Estimates from a network trained on simulations for real and hypothetical materials (not first-principles results)

With ML-PBE0, we obtain for Ce on Na's site in KNa2AuO2 (C2/c) (remark: further charges may be stable) a transition level above valence band (0/-1) of 3.08 eV.

Calculations on potassium manganese selenide (K$_{6}$MnSe$_{4}$) (P6$_{3}$mc) with ML-r2SCAN+rVV10 (remark: without LO-TO splitting) yield a highest zone-center phonon frequency of 200 cm⁻¹.

Calculations on tetragonal Gd$_{2}$BiO$_{2}$(103)/cubic SiC$_{2}$N$_{4}$(111) with ML-r2SCAN+rVV10 with HSE06 band edges (remark: this method failed a lab check; 4f levels left out) yield an electron barrier of 2.42 eV.

With ML-r2SCAN+rVV10 with HSE06 band edges, we obtain for single-layer palladium diselenide/aluminum(110) (remark: this method failed a lab check) an electron barrier of 0.87 eV.

Calculations on CaGe$_{2}$Ga$_{2}$O$_{6}$ (R$\bar{3}$) with ML-hybrid DFT (HSE06) yield an electronic permittivity of 3.37.

Calculations on K$_{3}$HICl (P2$_{1}$/m) with ML-r2SCAN+rVV10 yield a mean electron effective mass of 0.74 electron masses.

Calculations on La3Te2WO12F3 (R3m) with ML-DFT (r2SCAN) yield a hole mass of 8.1 m_e.

Calculations on the zinc oxide (0001)/Pt$_{2}$Sn$_{3}$ interface with ML-r2SCAN with HSE06 band edges (remark: this method failed a lab check) yield an electron barrier of -0.19 eV.